ML estimates for known or invented materials (not simulated directly).

solid solution of iodine in nickel at a temperature of 600 K by ML-DFT-r2SCAN => grain-boundary segregation free energy ΔG_seg -1.33 eV
F in hcp Co at 700 K by ML-DFT-r2SCAN => grain-boundary segregation free energy ΔG_seg -1.12 eV
solid solution of platinum in aluminum at a temperature of 600 K by ML-DFT-r2SCAN => grain-boundary segregation free energy ΔG_seg -0.56 eV
solid solution of manganese in copper at a temperature of 700 K by ML-DFT-r2SCAN => grain-boundary segregation free energy ΔG_seg -0.23 eV
V in Pt at 450 K by ML-DFT-r2SCAN => grain-boundary segregation free energy ΔG_seg -0.01 eV
N impurity in HCP Co at T = 550 K by ML-DFT-r2SCAN => grain-boundary segregation free energy ΔG_seg -0.53 eV
solid solution of vanadium in ruthenium at a temperature of 650 K by ML-DFT-r2SCAN => grain-boundary segregation free energy ΔG_seg -0.18 eV
solid solution of gold in copper at a temperature of 850 K by ML-DFT-r2SCAN => grain-boundary segregation free energy ΔG_seg -0.32 eV
solid solution of fluorine in nickel at a temperature of 800 K by ML-DFT-r2SCAN => grain-boundary segregation free energy ΔG_seg -1.42 eV
solid solution of strontium in copper at a temperature of 450 K by ML-DFT-r2SCAN => grain-boundary segregation free energy ΔG_seg -1.99 eV
solid solution of bismuth in nickel at a temperature of 900 K by ML-DFT-r2SCAN => grain-boundary segregation free energy ΔG_seg -1.13 eV
solid solution of gold in aluminum at a temperature of 900 K by ML-DFT-r2SCAN => grain-boundary segregation free energy ΔG_seg -0.43 eV
Sc in hcp Co at 400 K by ML-DFT-r2SCAN => grain-boundary segregation free energy ΔG_seg -0.76 eV
solid solution of sodium in aluminum at a temperature of 450 K by ML-DFT-r2SCAN => grain-boundary segregation free energy ΔG_seg -0.84 eV
solid solution of yttrium in rhodium at a temperature of 600 K by ML-DFT-r2SCAN => grain-boundary segregation free energy ΔG_seg -1.20 eV
solid solution of oxygen in silver at a temperature of 600 K by ML-DFT-r2SCAN => grain-boundary segregation free energy ΔG_seg -0.36 eV
solid solution of chlorine in aluminum at a temperature of 900 K by ML-DFT-r2SCAN => grain-boundary segregation free energy ΔG_seg -1.38 eV
solid solution of calcium in aluminum at a temperature of 400 K by ML-DFT-r2SCAN => grain-boundary segregation free energy ΔG_seg -1.14 eV
solid solution of indium in silver at a temperature of 500 K by ML-DFT-r2SCAN => grain-boundary segregation free energy ΔG_seg -0.13 eV
solid solution of chlorine in molybdenum at a temperature of 400 K by ML-DFT-r2SCAN => grain-boundary segregation free energy ΔG_seg -2.27 eV
solid solution of titanium in rhodium at a temperature of 600 K by ML-DFT-r2SCAN => grain-boundary segregation free energy ΔG_seg -0.16 eV
solid solution of molybdenum in cobalt at a temperature of 550 K by ML-DFT-r2SCAN => grain-boundary segregation free energy ΔG_seg -0.28 eV
solid solution of hafnium in nickel at a temperature of 600 K by ML-DFT-r2SCAN => grain-boundary segregation free energy ΔG_seg -0.90 eV
Pb in Ru at 900 K by ML-DFT-r2SCAN => grain-boundary segregation free energy ΔG_seg -0.99 eV
solid solution of technetium in titanium at a temperature of 600 K by ML-DFT-r2SCAN => grain-boundary segregation free energy ΔG_seg -0.44 eV
solid solution of rhenium in molybdenum at a temperature of 700 K by ML-DFT-r2SCAN => grain-boundary segregation free energy ΔG_seg -0.29 eV
Bi in Rh at 500 K by ML-DFT-r2SCAN => grain-boundary segregation free energy ΔG_seg -0.95 eV
solid solution of phosphorus in ruthenium at a temperature of 650 K by ML-DFT-r2SCAN => grain-boundary segregation free energy ΔG_seg -1.41 eV
Te in Al at 800 K by ML-DFT-r2SCAN => grain-boundary segregation free energy ΔG_seg -1.07 eV
solid solution of phosphorus in nickel at a temperature of 800 K by ML-DFT-r2SCAN => grain-boundary segregation free energy ΔG_seg -1.01 eV
solid solution of barium in silver at a temperature of 600 K by ML-DFT-r2SCAN => grain-boundary segregation free energy ΔG_seg -1.36 eV
solid solution of magnesium in copper at a temperature of 600 K by ML-DFT-r2SCAN => grain-boundary segregation free energy ΔG_seg -0.46 eV